Rough figures, taken from calculations and perturbed at random

compound & symmetry & system & functional & remark & result \\
\hline
baddeleyite-type HfO$_2$ & - & (Nb$_{Hf}$–Al$_{Hf}$) defect complex & approximate HSE & - & binding energy of the complex (Al$_{Hf}^{-}$ + Nb$_{Hf}^{0}$ -> (Al$_{Hf}$–Nb$_{Hf}$)$^{-}$, positive if bound) 0.25 eV \\
Si & - & (Zn$_{Si}$–Zn$_{Si}$) defect complex & approximate HSE & - & binding energy of the complex (Zn$_{Si}^{0}$ + Zn$_{Si}^{0}$ -> (Zn$_{Si}$–Zn$_{Si}$)$^{0}$, positive if bound) 1.58 eV \\
α-quartz SiO2 & P3221 & S on O's site next to interstitial F & approximate HSE & F_i can rearrange into a lower defect & binding energy of the complex (S$_{O}^{+}$ + F$_{i}^{0}$ -> (S$_{O}$–F$_{i}$)$^{+}$, positive if bound) 2.79 eV \\
alpha-Al2O3 & R-3c & Si on Al's site next to a vacancy of Al & approximate HSE & Si_Al–v_Al can rearrange into a lower defect; v_Al can rearrange into a lower defect & binding energy of the complex (neutral pair from neutral constituents, positive if bound) 7.07 eV \\
4H-SiC & P63mc & Ge on Si's site next to Mg on Si's site & approximate HSE & - & binding energy of the complex (Ge$_{Si}^{0}$ + Mg$_{Si}^{+}$ -> (Ge$_{Si}$–Mg$_{Si}$)$^{+}$, positive if bound) 0.07 eV \\
monoclinic Ga$_2$O$_3$ & - & (Li$_{i}$–Zn$_{Ga}$) defect complex & approximate HSE & - & binding energy of the complex (Zn$_{Ga}^{+}$ + Li$_{i}^{+}$ -> (Zn$_{Ga}$–Li$_{i}$)$^{2+}$, positive if bound) 0.01 eV \\
GaN & - & (Mn$_{Ga}$–Ca$_{Ga}$) defect complex & approximate HSE & - & binding energy of the complex (Ca$_{Ga}^{0}$ + Mn$_{Ga}^{+}$ -> (Ca$_{Ga}$–Mn$_{Ga}$)$^{+}$, positive if bound) 1.58 eV \\